Approximate values from a learned model for possibly hypothetical materials (not first-principles results):

[ML-r²SCAN+D3] melt-quenched amorphous gallium-germanium-silicon-tellurium-selenium (3 at.% Ga, 18 at.% Ge, 8 at.% Si, 9 at.% Te and 62 at.% Se) (remark: a learned potential made the glass): formation energy = -0.21 eV/atom
[ML-r²SCAN] Sc₈Ru₂Au [Imm2, No. 44]: shear modulus = 31.4 GPa
[ML-r²SCAN+rVV10] Nb₂H₈N₄O₄S [P1̄, No. 2]: hole mass = 4.7 m_e
[ML-r²SCAN+rVV10] BaCeN₂(101̄4) surface [R3̄m, No. 166]: ionization potential = 2.64 eV
[ML-r²SCAN+D4] P₄Te₃Se₃(112̄0) surface [R3m, No. 160]: surface energy = 0.28 J/m²
[ML-r²SCAN+rVV10] melt-quenched amorphous B₂₃.₉Si₅.₇Zr₄.₆Al₃.₈O₆₂ (remark: a learned potential made the glass): formation energy = -2.79 eV/atom
[ML-r²SCAN with hybrid band edges] Zr₂Y₂O₇ on a GaN substrate (remark: a learned potential made the glass; this method failed a lab check): electron barrier = 1.46 eV
[an ML model of a dielectric-dependent hybrid+SOC] PbHfO₃/SrHfO₃, (001) orientation, at the in-plane lattice constant of KTaO₃ (remark: this method failed a lab check): electron barrier from the first layer into the second = 2.17 eV
[ML-r²SCAN+rVV10] 1L phosphorene in contact with Al(100): unrelaxed work of separation = 0.70 J/m²
[ML-r²SCAN] melt-quenched amorphous Ba-doped Al₂O₃ (12 cation % Ba) (remark: a learned potential made the glass): static dielectric constant = 9.1
[ML-r²SCAN+rVV10] monolayer SnO on Al(110): unrelaxed work of separation = 0.63 J/m²
[ML-r²SCAN] ScInHfS₅ [I4₁/amd, No. 141]: electronic permittivity by r2SCAN = 6.88